Calculated results with some random noise added

Task: estimate the approximate HSE result for N on O's site next to Y on Hf's site in HfO2 [Pca21] (remark: N_O–Y_Hf(+4) has rearranged away from the named sites; N_O–Y_Hf(+4) may not be converged; the host may rearrange around N_O(+5); N_O(+5) may not be converged).
Answer: E_bind (energy released on pairing) for N_{O}••••• + Y_{Hf}′ -> (N_{O}-Y_{Hf})•••• 1.04 eV

Task: estimate the approximate HSE result for a hydrogen interstitial defect next to an arsenic atom occupying a germanium lattice site (Hᵢ–As_{Ge}) in tetragonal GeO₂.
Answer: E_bind (energy released on pairing) for neutral defects 1.34 eV

Q: What does approximate HSE give for O vacancy in theta-Al2O3 [C2/m]?
A: The (1-/0) CTL above the VBM is 6.9 eV.

Task: estimate the approximate HSE result for S on As's site next to a vacancy of In in CuAu-I ordered InGaAs2 [P-4m2] (an ordered alloy).
Answer: (2-/1-) CTL above the VBM 0.8 eV

Task: estimate the approximate HSE result for an oxygen vacancy defect next to a zinc-on-gallium antisite (VO–ZnGa) in InGaZnO₄ [P2/m] (chemically ordered alloy).
Answer: (1-/1+) CTL above the VBM 2.81 eV

Task: estimate the approximate HSE result for a fluorine interstitial defect next to an arsenic atom occupying a nitrogen lattice site (Fᵢ–As_{N}) in GaN (remark: As_N–F_i can rearrange into a lower defect; the host may rearrange around As_N–F_i(+3); F_i can rearrange into a lower defect).
Answer: E_bind (energy released on pairing) for As_{N}• + Fᵢ• + h⁺ -> (As_{N}-Fᵢ)••• 2.99 eV

Q: What does approximate HSE give for a hydrogen interstitial defect next to a scandium vacancy defect (Hᵢ–Vac_{Sc}) in C-type Sc₂O₃ (remark: the host may rearrange around v_Sc–H_i(+2); the host may rearrange around v_Sc(+1))?
A: The E_bind (energy released on pairing) for Vac_{Sc}• + Hᵢ• -> (Vac_{Sc}-Hᵢ)•• is 0.85 eV.

Task: estimate the approximate HSE result for substitutional tin next to substitutional magnesium (SnC–MgC) in diamond (C).
Answer: E_bind (energy released on pairing) for Mg_{C}′′ + Sn_{C}× -> (Mg_{C}-Sn_{C})′′ 0.97 eV

Task: estimate the approximate r²SCAN result for diffusion of interstitial zirconium in bixbyite In₂O₃ (q = +4) (remark: In r2SCAN a form with the displaced host atom further from the guest, or the host further rearranged, lies up to 0.8 eV below the lowest compact form; The lowest form's or the saddle's largest moves, in the smaller cell and then in HSE06, add up to over 0.8 Å, so HSE06's value is less sure).
Answer: barrier to long-range migration in three dimensions 1.95 eV

Q: What does approximate r²SCAN give for H migration by the interstitial mechanism in BN [F-43m] (zinc-blende, charge +1)?
A: The barrier to long-range migration in three dimensions is 0.56 eV.

Task: estimate the approximate r²SCAN result for La migration by the interstitial mechanism in GaSb [F-43m] (zinc-blende, charge +3).
Answer: barrier to long-range migration in three dimensions 2.02 eV

Task: estimate the approximate HSE result for a tin atom occupying a zinc lattice site next to an aluminum atom occupying a zinc lattice site (SnZn–AlZn) in ZnO.
Answer: E_bind (energy released on pairing) for Al_{Zn}• + Sn_{Zn}• + e⁻ -> (Al_{Zn}-Sn_{Zn})• 0.08 eV

Task: estimate the approximate HSE result for a nitrogen atom occupying an oxygen lattice site next to a magnesium atom occupying a titanium lattice site (NO–MgTi) in anatase TiO₂ [I4₁/amd].
Answer: (0/2+) CTL below the CBM 1.28 eV

Q: What does approximate HSE give for a lithium interstitial defect next to substitutional carbon (Liᵢ–C_{Si}) in Si?
A: The E_bind (energy released on pairing) for C_{Si}× + Liᵢ• -> (C_{Si}-Liᵢ)• is 0.01 eV.

Q: What does approximate r²SCAN give for diffusion of interstitial zirconium in 3C-SiC (q = +2) (remark: If the spin changes on the way, to 2 unpaired electrons, the barrier in r2SCAN could be as low as 1.84 eV)?
A: The barrier to long-range migration in three dimensions is 2.88 eV.

Task: estimate the approximate r²SCAN result for diffusion of interstitial tin in ordered zinc-blende Si₀.₅Ge₀.₅ (q = 0).
Answer: barrier to long-range migration in three dimensions 0.93 eV